Surrogate-model predictions

| Compound | Functional | Remark | Work of separation W_sep [J/m^2] |
|---|---|---|---|
| V5Si3(101)/CoSn(0001) interface | surrogate r²SCAN+rVV10 | - | 4.5 |
| P63/mmc MnAs(10-10) on I4/mcm W2B(101) | surrogate r²SCAN+rVV10 | - | 3 |
| P63/mmc Os(10-11) on P63/mmc BaAgP(10-12) | surrogate r²SCAN+rVV10 | this method failed a lab check: work of separation | 2.6 |
| TmTl(110)/CaCO3(10-11) interface | surrogate r²SCAN+rVV10 | this method failed a lab check: work of separation | 1.1 |
| ThGe(100)/InP(110) interface | surrogate r²SCAN+rVV10 | this method failed a lab check: work of separation | 1.2 |
| NiSi2(110)/NiSi(001) interface | surrogate r²SCAN+rVV10 | - | 2.3 |
| R-3c LaCuO3(01-12) on Cmce Bi2TeO6(010) | surrogate r²SCAN+rVV10 | this method failed a lab check: work of separation | 2.2 |
| Ti2AlC(0001)/Mg2NF(101) interface | surrogate r²SCAN+rVV10 | this method failed a lab check: work of separation | 1.4 |